{"compound": "In2RuO6", "space_group": "P212121", "method": "ML-HSE", "high-frequency dielectric constant": 6.8}